Compound, Symmetry, Case, Method, Remark, Result
HfMgSc2, Pmmm, "neutral magnesium monovacancy, Mg-rich conditions", ML-r2SCAN, -, defect formation energy 1.67 eV
Ag4Pr3AsSe8O32, C2/m, (20-1) surface, ML-r2SCAN, 4f levels left out, ionization potential 6.17 eV
In16Sb8As7P, P-3, -, ML-DD-r2SCANH with spin-orbit coupling, -, predicted band gap 0.20 eV
film of Ti3Ba on a-Al2O3, -, -, ML-r2SCAN, a learned potential made the glass, unrelaxed work of separation 2.24 J/m²
zircon-type yttrium orthovanadate (110) with a tetragonal Ba2ZnN2 (110) overlayer, -, -, ML-r2SCAN+rVV10, this method failed a lab check, work of separation 0.79 J/m²
Mn2NiSe4 (2L), -, -, ML-r2SCAN+rVV10, this method failed a lab check, work of separation 0.471 J/m²
GaZr4N, Imma, (011) surface, ML-r2SCAN, -, work function 3.94 eV
gold (001)/scheelite-type barium tungstate (101) interface, -, -, ML-r2SCAN+rVV10 with HSE06 band edges, -, electron barrier 3.65 eV
tin (100)/monolayer zirconium trisulfide junction, -, -, ML-r2SCAN+rVV10, -, unrelaxed work of separation 0.36 J/m²
clinopyroxene CrNaGe2O6, -, at T = 300 K, ML-r2SCAN+U, -, isotopically pure lattice thermal conductivity 5.0 W/(m K)
Ca4Sb2O, I4/mmm, tellurium substitutional on antimony, ML-r2SCAN+rVV10 with HSE06 band edges, further charges may be stable, transition level above valence band (+1/0) 1.56 eV
scandium trialuminide (111)/niobium monoxide-type niobium monoxide (110) interface, -, -, ML-r2SCAN+rVV10, this method failed a lab check, work of separation 2.71 J/m²